Estimates from a network trained on simulations for real and hypothetical materials (not simulated directly).

Formula  Space group  Theory  Universal anisotropy factor AU
Y-Zn-Ga-Cu compound Y2Zn6Ga5Cu  P63/mmc, hexagonal  ML-DFT (r2SCAN)  0.142
ScNbSi4 (scandium niobium silicide)  Amm2, orthorhombic  ML-DFT (r2SCAN)  0.34
Ti3Ta3Ir2  R32  ML-DFT (r2SCAN)  0.181
Tb3Au2Sb3 (terbium gold antimonide)  Cmcm, orthorhombic  ML-DFT (r2SCAN)  0.34
Ce-Al-Co-Pd compound Ce2Al4Co9Pd9  P4/mbm, tetragonal  ML-DFT (r2SCAN)  0.46
Hf-Mg-Sc-Ga compound HfMg2ScGa4  Cmcm, orthorhombic  ML-DFT (r2SCAN)  0.38
Nd-Zn-Tl compound NdZnTl  P63/mmc, hexagonal  ML-DFT (r2SCAN)  0.37
Ir3S4Br  P21/c, monoclinic  ML-DFT (r2SCAN)  1.00
RaYbH4 (radium ytterbium hydride)  I-43m, cubic  ML-DFT (r2SCAN)  0.164
AgSc4SnS8  R3m  ML-DFT (r2SCAN)  0.58
Ni4Cu4Ga6AlBa4Ge  C2, monoclinic  ML-DFT (r2SCAN)  1.20
CaMgInAs2  I-4m2  ML-DFT (r2SCAN)  1.85
ZnPt2Al4  F-43m  ML-DFT (r2SCAN)  0.250
Sc2PO  R-3m, rhombohedral  ML-DFT (r2SCAN)  0.31
YPt2Ga  P63/mmc  ML-DFT (r2SCAN)  0.129
Mn-Pd-Bi compound MnPd4Bi  C2/m, monoclinic  ML-DFT (r2SCAN)  2.57